Properties predicted by machine learning for materials that may not exist (not first-principles results):

We ran ML-r2SCAN meta-GGA on hexagonal SrAgGeAu3 (P6/mmm) and found that its estimated VBM–CBM gap is 0.0 eV.
We ran ML-r2SCAN meta-GGA on tetragonal SrY3Pd4 (P4/mmm) and found that its estimated VBM–CBM gap is 0.0 eV.
When monoclinic Mg(BrO3)2·H2O (P21/c) is calculated with ML-r2SCAN0, the static relative permittivity is 5.2.
When the O_S defect in tetragonal BeAl2S4 (I-4) is calculated with ML-DD-RSH-CAM (remark: further charges may be stable), the (+/0) CTL above the VBM is 0.7 eV.
When hexagonal perovskite Ba5Ta4O15(0001) on top of trigonal SrMg2N2(0001) is calculated with ML-r2SCAN+rVV10 with HSE06 band edges, the valence band offset Ev(Ba5Ta4O15) − Ev(SrMg2N2) is -3.4 eV.
When NbNiAl (Amm2) is calculated with ML-r2SCAN meta-GGA, the ΔEf is -0.5 eV per atom.
When an InGaP (50% In)/Al0.4375Ga0.5625As0.5625P0.4375 heterostructure, pseudomorphic on GaAs(001) is calculated with ML-HSE06 + SOC (remark: this method failed a lab check), the valence band offset Ev(In0.5Ga0.5P) − Ev(Al0.4375Ga0.5625As0.5625P0.4375) is -0.1 eV.
When the S_Ca defect in orthorhombic Ba3Ca2Pb3S4O4 (Cmc21) (at the chemical potential limit most favorable to the defect) is calculated with ML-r2SCAN with HSE06 band edges (remark: further charges may be stable), the E_form (EF at midgap) is 1.9 eV.
When trigonal Sn2Sb2Te5 (P-3m1) is calculated with ML-r2SCAN+rVV10, the conduction-band effective mass is 0.21 m0.
We ran ML-r2SCAN+rVV10 on Mg4TeSe3 (P-43m) and found that its directionally averaged lattice thermal conductivity κl at 300 K for a monoisotopic composition (Peierls–Boltzmann equation, r2SCAN) is 14 W/m-K.
We ran ML-r2SCAN+rVV10 on monoclinic Sc2(SO4)(TeO3)(OH)2 (P21/m) and found that its hole mass is 7 m0.
When Sc4Al2Cu3Ag3O12 (P-1) is calculated with ML-r2SCAN meta-GGA, the G-modulus is 51 GPa.
When an isolated Au impurity in hexagonal Ga (P63/mmc) is calculated with ML-r2SCAN meta-GGA, the solution enthalpy referenced to the pure solute element is 0.0 eV.
When melt-quenched amorphous (Sc2O3)0.71(Al2O3)0.22(P2O5)0.07 is calculated with ML-r2SCAN with HSE06's shift (remark: a learned potential made the glass; this method failed a lab check), the estimated Tauc gap is 5.6 eV.
We ran ML-r2SCAN meta-GGA on tetragonal Sc2FeZnC (P4/mmm) and found that its compression modulus is 115 GPa.
We ran ML-r2SCAN meta-GGA on LaSrNb4In2 (P-6m2) and found that its ΔEf is -0.1 eV per atom.
We ran ML-r2SCAN+U and HSE06 on rhombohedral Cs5MgNi4PdF18 (R-3m) and found that its electronic part of the relative permittivity (εel) is 2.5.
We ran ML-r2SCAN+rVV10 with HSE06 band edges on the interface between Pt3Sn(111) and strontium hafnate (001) and found that its n-type barrier height is 2.7 eV.
We ran an ML model of a learned potential on melt-quenched amorphous (SiO2)0.658(Al2O3)0.309(Ta2O5)0.034 and found that its density is 2.7 g/cc.
When the (310) surface of Mg8Tc (C2/m) is calculated with ML-r2SCAN meta-GGA, the work function is 3.6 eV.
When the Bi_S defect in rhombohedral MgS (R3m) is calculated with ML-HSE06 hybrid DFT (remark: further charges may be stable), the (+/0) CTL above the VBM is 1.9 eV.
We ran ML-r2SCAN+rVV10 on Bi2Cr9Te6 (C2) and found that its ΔEf is -0.2 eV per atom.
We ran ML-r2SCAN meta-GGA on amorphous B41Co47Ta12 (remark: a learned potential made the glass; the modulus is about 15% above a fully relaxed glass's) and found that its elastic modulus (E) is 236 GPa.
When LaIr2 on a zinc telluride (001) substrate is calculated with ML-r2SCAN meta-GGA, the interfacial energy γ is 0.1 J m-2.